Machine-learning estimates, not calculations

hexagonal GaN, single C atom replacing Ga paired with Na at a site normally held by Ga at nearest-neighbour distance
functional: surrogate HSE06
charge-neutral pair binding energy: 4.46 eV

alpha-SnO [P4/nmm], Ba replacing a Sn atom next to a P_Sn substitution
functional: ML-estimated HSE06
binding energy with the Fermi level at the conduction band's bottom: 0.56 eV

zinc-blende GaP, As_P-Nb_Ga complex
functional: ML-estimated HSE06
binding energy at E_F = the conduction band's bottom: 0.24 eV

monoclinic HfO2, 1NN complex of one Ta atom in place of a host Hf atom with Re substituting for Hf
functional: surrogate HSE06
binding energy (positive if they attract) (Re_Hf(-2) + Ta_Hf(0) → Re_Hf–Ta_Hf(-2)): 0.38 eV

zinc-blende InP [F-43m], B_In-C_P pair
functional: estimated HSE06
binding energy (positive if they attract) (between neutral defects): -0.23 eV

α-Al2O3, Re on Al's site next to Y on Al's site
functional: ML-predicted HSE06
charge-conserving binding energy for Re_Al(0) + Y_Al(0) → Re_Al–Y_Al(0): 0.28 eV

β-Si3N4, O_i defect paired with one Fe atom in an interstitial position at nearest-neighbour distance
functional: ML-predicted HSE06
binding energy of the neutral pair: 2.75 eV

monoclinic ZrO2 [P21/c], Ti_Zr substitution paired with Zn in place of one Zr atom
functional: ML-HSE06
binding energy (attraction positive) for Ti_Zr(+2) + Zn_Zr(+1) → Ti_Zr–Zn_Zr(+3): 0.12 eV

rock-salt MgO, Hf_Mg-Hf_Mg pair
functional: estimated HSE06
binding energy (positive if they attract) (Hf_Mg(0) + Hf_Mg(+1) → Hf_Mg–Hf_Mg(+1)): 0.78 eV

wurtzite AlN [P63mc], W on Al's site next to interstitial vanadium (V, which isn't a vacancy)
functional: ML-HSE06 hybrid DFT
association energy (positive = bound) for W_Al^••• + vanadium_i^•• -> (W_Al–vanadium_i)^•••••: -2.18 eV

CaF2 [Fm-3m], first-neighbour pair formed by Ge on the Ca sublattice and a vacancy left by a missing F atom
functional: estimated HSE06
binding energy (positive if they attract) (Ge_Ca(-2) + v_F(0) → Ge_Ca–v_F(-2)): 1.78 eV

α-quartz SiO2, extra, interstitial lithium atom beside a fluorine interstitial
functional: ML-HSE06
binding energy of the neutral pair: 6.88 eV

4H-SiC, Be on Si's site next to Pt on Si's site
functional: ML-estimated HSE06
charge-conserving binding energy for Be_Si(-1) + Pt_Si(+1) → Be_Si–Pt_Si(0): 1.09 eV

bulk 2H-MoS2, Sc on Mo's site next to Si on Mo's site
functional: ML-predicted HSE06
binding energy of the neutral pair: 0.41 eV

hafnon, HfSiO4, La on Si's site next to Nb on Si's site
functional: ML-predicted HSE06
E_B (neutral): 3.76 eV

rutile GeO2, first-neighbour pair formed by Mg occupying one Ge site and Si substituting for Ge
functional: ML-estimated HSE06
binding energy for Mg_Ge(0) + Si_Ge(0) → Mg_Ge–Si_Ge(0): 0.39 eV

orthorhombic Si2N2O, C_N-Cu_Si complex
functional: surrogate HSE06
binding energy at E_F = mid-gap: -0.06 eV

zinc-blende AlAs, Te on As's site next to interstitial Li
functional: ML-HSE06
pair binding energy at total charge +2: -0.38 eV

bulk 2H-WS2, F at a S site next to La substituting for W
functional: ML-HSE06
binding energy, neutral complex from neutral partners: 2.29 eV

zinc-blende ZnS, first-neighbour pair formed by one Ag atom in place of a host Zn atom and As substituting for S
functional: ML-predicted HSE06
charge-conserving binding energy for Ag_Zn(0) + As_S(0) → Ag_Zn–As_S(0): 0.79 eV

Hf0.5Zr0.5O2 in hafnia's polar orthorhombic form, with Hf and Zr in alternate (001) planes, Mg_Zr-V_Hf pair
functional: surrogate HSE06
defect-pair binding energy for Mg_Zr(-2) + v_Hf(-2) → Mg_Zr–v_Hf(-4): -0.02 eV

sphalerite-type CdTe, H interstitial in the first coordination shell of a single Br atom replacing Te
functional: ML-estimated HSE06
association energy for Br_Te(+1) + H_i(-1) → Br_Te–H_i(0): 0.88 eV

rhombohedral LaAlO3, Be_Al-Ca_Al complex
functional: ML-predicted HSE06
fixed-charge binding energy (q = 0): 1.02 eV

h-BN [P63/mmc], K_B substitutional defect adjacent to substitutional Zr on the B site
functional: surrogate HSE06
energy gain upon K_B(-2) + Zr_B(0) → K_B–Zr_B(-2): 1.2 eV

diamond cubic Si [Fd-3m], nearest-neighbor pair of interstitial nitrogen and iron on the silicon site
functional: surrogate HSE06
binding energy (positive if they attract) (Fe_Si(0) + N_i(-1) → Fe_Si–N_i(-1)): 0.94 eV

β-Ga2O3, Ag on Ga's site next to Ga on O's site
functional: ML-HSE06
binding energy (positive if they attract) (between neutral defects): 4.6 eV

diamond-cubic Ge [Fd-3m], I_Ge-Sb_Ge pair
functional: ML-estimated HSE06
binding energy when E_F lies at mid-gap: 0.16 eV

tetragonal SrTiO3, Si_O-Ta_Ti pair
functional: surrogate HSE06
binding energy for all-neutral constituents: 0.77 eV

anatase TiO2 [I41/amd], F on O's site next to interstitial Ni
functional: ML-HSE06
binding energy with pair and constituents neutral: 0.07 eV

cubic Y2O3 [Ia-3], P on O's site next to Zr on Y's site
functional: ML-predicted HSE06
binding energy of the pair in charge state 0: 0.87 eV

CuAu-type InGaAs2, Mg on the Ga sublattice with a vacant As site as its nearest neighbour, an ordered alloy
functional: surrogate HSE06
Fermi-level-dependent binding energy at the conduction band's bottom: 0.73 eV

ZB GaAs, Se_As substitution next to a Si_Ga substitution
functional: ML-predicted HSE06
pair binding energy at total charge +2: -0.57 eV